Machine-learning estimates, not calculations

With surrogate HSE06, we obtain for a complex of an arsenic atom occupying an oxygen lattice site and an iodine atom occupying an oxygen lattice site in α-quartz germania (remark: shallow levels aren't counted) a (+/0) charge transition level above the VBM of 2.88 eV.

With ML-HSE06, we obtain for a complex of a beryllium atom occupying a gallium lattice site and a nitrogen self-interstitial in wurtzite gallium nitride a binding energy E_b (energy released on pairing) for neutral pair from neutral constituents of 3.18 eV.

With estimated HSE06, we obtain for a complex of a boron atom occupying a germanium lattice site and a nickel atom occupying a germanium lattice site in zincblende SiGe in F-43m, cubic (ordered alloy phase) (remark: shallow levels aren't counted) a (0/-) charge transition level above the VBM of 0.25 eV.

With ML-HSE06, we obtain for a complex of a calcium atom occupying a silicon lattice site and the hydrogen interstitial in α-quartz silica a binding energy E_b (energy released on pairing) for (Ca(Si)-H(i))^3- formed from Ca(Si)^2- + H(i)^- of -1.11 eV.